ML-r²SCAN+rVV10 gives amorphous La48Si38B14 oxide (remark: a learned potential made the glass) a material density of 4.62 g/cm3.
ML-r2SCAN gives Cs2CdCr2O8·2H2O [P-1] (temp. 300 K) a κL (isotopically pure) of 0.96 W/mK.
an ML model of a dielectric-dependent hybrid+SOC gives the junction between PbTiO3 and Ba0.5Sr0.5Zr0.75Sn0.25O3, strained to GdScO3 (001) (remark: this method failed a lab check) a VBO (PbTiO3 relative to Ba0.5Sr0.5Zr0.75Sn0.25O3) of 1.62 eV.
ML-HSE06 predicts that Ag2CdSnTe4 [Pc] has an estimated Eg of 0.93 eV.
ML-HSE06 gives NaYAuSe3 [Cmcm] an estimated Eg of 0.00 eV.
ML-PBEsol predicts that AlHfN2 [P4/mmm] has an enthalpy of formation of -1.30 eV per atom.
ML-r²SCAN+rVV10 predicts that melt-quenched amorphous lutetium zirconium oxynitride (Zr/(Lu+Zr) = 0.24, N/(N+O) = 0.33) (remark: a learned potential made the glass) has a per-atom formation energy of -3.01 eV per atom.
ML-r²SCAN+rVV10 predicts that Hg2Nb2Te5 [P-3m1] has an enthalpy of formation of -0.33 eV per atom.
ML-HSE06+SOC gives Zn0.375Cd0.625Se/GaAs0.125Sb0.875 on GaAs(001) (remark: this method failed a lab check) a VBO (Zn0.375Cd0.625Se relative to GaAs0.125Sb0.875) of -1.66 eV.
ML-HSE06 predicts that K2Ag2GeBr6 [C2/m] has an estimated Eg of 2.94 eV.
ML-r2SCAN predicts that LiSrFe9O15 [R3c] has a hole effective mass mp* of 1.89 m_e.
ML-r²SCAN+rVV10 gives BiTe2Se4 [Cmcm] a free-carrier plasma frequency of 3.76 eV.
ML-HSE06 gives CsLaSnGeS6 [C2/c] an enthalpy of formation of -1.12 eV per atom.
ML-r²SCAN+rVV10 with HSE06 band edges gives cubic C (100) covered by LaGa2 (10-12) (remark: this method failed a lab check) an n-type SBH of 4.21 eV.
ML-r²SCAN+U gives Zn3OF5 [P2/c] an estimated Eg of 2.39 eV.
ML-HSE06 predicts that SmMn2O5 mullite has an electronic dielectric constant of 5.28.
ML-r2SCAN gives Sn in the Au matrix (T = 850 K) a segregation free energy at grain boundaries (ΔF_seg) of -0.32 eV.
an ML model of a dielectric-dependent hybrid+SOC predicts that the junction between Sr0.5Ba0.5ZrO3 and BaTi0.75Sn0.25O3, strained to GdScO3 (001) (remark: this method failed a lab check) has a CBO (BaSn0.25Ti0.75O3 relative to Ba0.5Sr0.5ZrO3) of -1.53 eV.
an ML model of a learned potential gives amorphous S51Y40Ho9 oxide a mass density ρm of 4.04 g/cm3.
ML-r2SCAN gives Cs2HfSeS2 [Cmcm] (remark: without LO-TO splitting) a top zone-centre optical mode of 387 1/cm.
ML-r²SCAN+rVV10 with HSE06 band edges predicts that a Li-for-Cd substitution in Cd2ZnSe3 [Imm2] (remark: further charges may be stable) has a (−1/0) thermodynamic transition level above the valence band edge of 0.06 eV.
ML-r2SCAN gives amorphous La69Lu31 oxynitride with 14% N (remark: a learned potential made the glass) a static relative permittivity εr of 23.6.
ML-r2SCAN predicts that the MgTi–amorphous HfO2 interface, with 2 O/nm² at the interface (remark: a learned potential made the glass; this method failed a lab check) has an EWF of 3.43 eV.
ML-r2SCAN predicts that amorphous Zn54In36Ga6Si4 oxide (remark: a learned potential made the glass) has a static relative permittivity εr of 13.7.